# Estimates from a network trained on simulations for known or invented materials

We ran an ML model of a dielectric-dependent hybrid+SOC on a β-Al1.25In0.25Ga0.5O3/β-Al0.25In0.5Ga1.25O3 heterostructure grown on β-In0.25Ga1.75O3(010) (remark: this method failed a lab check) and found that its electron barrier from β-Al1.25In0.25Ga0.5O3 into β-Al0.25In0.5Ga1.25O3 is -1.0 eV.
When amorphous In29.9Ge8.4O61.7 is calculated with ML-r2SCAN (remark: a learned potential made the glass), the static relative permittivity εr is 15.